Note: every value here is a machine-learned estimate of the named method's result; none was calculated or measured. Some random noise has been added.

Note on Pt₃Sn on Ge(110) with the Pt_i defect at the interface (remark: an idealized interface): segregation energy (best interface site versus semiconductor bulk, negative values favour pile-up) with ML-predicted r2SCAN meta-GGA is about -2.93 eV.
Property: segregation energy (final minus initial energy as the dopant leaves the semiconductor interior for the best interface site); system: sulfur occupying one Si site at the interface between Cd and Si(111) (remark: an idealized interface); ML-predicted r2SCAN meta-GGA value: about -2.2 eV.
In the ML-predicted r2SCAN meta-GGA description of interstitial scandium in the interfacial region of TiZrO₄/Ge(001) (remark: an idealized interface; a learned potential made the glass), the segregation energy (dopant energy at the best interface site minus that inside the semiconductor) is about -4.6 eV.
What does ML-predicted r2SCAN meta-GGA give for the segregation energy of the Zn_Si substitutional defect at the interface between Zr₀.₇La₀.₃O₁.₈₅ and Si(001) (remark: an idealized interface; a learned potential made the glass)? about -0.2 eV.
The ML-predicted r2SCAN meta-GGA data give the segregation energy (final minus initial energy as the dopant leaves the semiconductor interior for the best interface site) for aluminum occupying one Ge site in the interfacial region of Au (fcc)/Ge(001) (remark: an idealized interface) as -0.5 eV.
For a substitutional sulfur atom at the Mo/Ge(001) interface (remark: an idealized interface), the ML-predicted r2SCAN meta-GGA segregation energy (dopant energy at the best interface site minus that inside the semiconductor) is about -2.19 eV.
In ML-predicted r2SCAN meta-GGA, the interface segregation energy (lowest-energy interface site minus semiconductor bulk site) associated with an interstitial chromium atom at the interface between ZrSi₂ and SiGe(110) (remark: an idealized interface) is -1.73 eV.
For boron at an interstitial site at the boundary between Si(110) and a film of LaIr₂ (relaxed from COD 2310884) (remark: an idealized interface), the ML-predicted r2SCAN meta-GGA segregation energy per dopant atom is -3.9 eV.
For an extra niobium atom between lattice sites at the buried interface of VN (rock salt)-covered Si(001) (remark: an idealized interface), the best-site segregation energy (interface minus semiconductor interior) expected from ML-predicted r2SCAN meta-GGA is -1.8 eV.
ML-predicted r2SCAN meta-GGA predicts the interface segregation energy (lowest-energy interface site minus semiconductor bulk site) for an extra sodium atom between lattice sites at the boundary between SiGe(001) and a film of HfGe (remark: an idealized interface) to be -1.5 eV.
Next is the Y₀.₈Al₀.₂O₁.₅/Si(001) heterointerface hosting the O_i defect (remark: an idealized interface; a learned potential made the glass), where ML-predicted r2SCAN meta-GGA puts the segregation energy per atom (most stable interface position minus a position inside the semiconductor) at -1.4 eV.
